Machine-learning estimates, not calculations

At the ML-DFT-HSE06 level, a silicon-on-carbon antisite paired with a nickel interstitial defect (Si_C–Niᵢ) in zinc-blende silicon carbide (remark: shallow levels aren't counted) shows a transition level above valence band (+2/+1) of 0.6 eV.

At the ML-predicted DFT-HSE06 level, a substitutional lutetium impurity at the hafnium site paired with a nickel interstitial defect (Lu_Hf–Niᵢ) in baddeleyite-type hafnium oxide (remark: shallow levels aren't counted) shows a transition level above valence band (+1/0) of 2.5 eV.